Approximate values: calculated results with some random noise added.

Going by approximate HSE06 + SOC, the valence band discontinuity ΔE_v (positive if higher in AlAs) for the junction between AlAs and Ga0.75In0.25P (substrate: Al0.5Ga0.5As(001)) should be -0.1 eV.
According to approximate r2SCAN meta-GGA, the energy of the highest-lying transition state in which the impurity atom moves for vacancy-assisted diffusion of substitutional hafnium on titanium sites in rutile titanium dioxide (charge state -4) equals about 2.2 eV.
Based on approximate r2SCAN meta-GGA, the ΔG_seg (bulk → GB) for the Co host with Sb solute at T = 650 K is estimated at -0.7 eV.
In approximate r2SCAN meta-GGA, the metastable (2+/+) level relative to the valence band maximum associated with a nitrogen substitutional on oxygen paired with a lanthanum substitutional on hafnium (N_O–La_Hf) in HZO (Pc, alloy in an ordered configuration) is 1.2 eV.
The approximate r2SCAN meta-GGA functional places the lowest energy found at a separation of 3.79 Å relative to the nearest-neighbor pair (charge state +2) for an indium substitutional on zinc paired with a fluorine substitutional on oxygen (In_Zn–F_O) in wurtzite zinc oxide (P6_3mc) at -0.6 eV.
For a tantalum substitutional on hafnium paired with a silicon substitutional on hafnium (Ta_Hf–Si_Hf) in monoclinic hafnia (P2_1/c), we find the approximate r2SCAN meta-GGA binding energy E_b for Si_Hf× + Ta_Hf× → (Si_Hf-Ta_Hf)× (positive = bound) to be 0.56 eV.
The approximate HSE06 hybrid DFT binding energy E_b for neutral defects (positive = bound) for an antimony substitutional on silicon paired with a carbon substitutional on silicon (Sb_Si–C_Si) in zincblende SiGe (alloy in an ordered configuration) (remark: C_Si–Sb_Si(+1) can rearrange into a lower defect; C_Si(0) can rearrange into a lower defect) is about -0.2 eV.
According to approximate HSE06 hybrid DFT, the (2+/+) level relative to the valence band maximum for palladium on a lattice site (Pd_Si) in diamond cubic silicon equals about 0.34 eV.
Checked the approximate PBE0 (+/0) level relative to the valence band maximum for Mg on Al's site next to Si on Al's site in θ-Al2O3 (C2/m) and got 0.28 eV.
Evaluating the binding energy E_b for E_F at the VBM (positive = bound) for a tin substitutional on gallium paired with a silicon substitutional on gallium (Sn_Ga–Si_Ga) in zincblende gallium arsenide with approximate HSE06 hybrid DFT gives -0.11 eV.
Going by approximate HSE06 hybrid DFT, the binding energy E_b for neutral defects (positive = bound) for a sulfur vacancy paired with a sodium substitutional on zinc (V_S–Na_Zn) in cubic zinc sulphide should be about 2.29 eV.
For the barrier to long-range migration in three dimensions of vacancy-assisted diffusion of substitutional arsenic on silicon sites in diamond-cubic silicon (charge state -1, unpaired electrons: 2) (remark: If the spin changes on the way, to 0 unpaired electrons, the barrier in r2SCAN could be as low as 1.15 eV; If the spin changes on the way, to 0 unpaired electrons, the barrier in HSE06 could be as low as 1.19 eV), approximate HSE06 hybrid DFT yields 1.25 eV.
The predicted per-defect segregation energy for the C-decorated (20-23) grain boundary of Ru (interstitial site no. 1), using approximate r²SCAN (Ansatz, relaxing), is about -1.34 eV.
Property: conduction band discontinuity ΔE_c (positive if higher in In0.25Ga0.75As0.25P0.75); system: the junction between Al0.625Ga0.375As0.375P0.625 and In0.25Ga0.75As0.25P0.75 (substrate: GaP(110)); approximate HSE06 + SOC value: -0.3 eV.
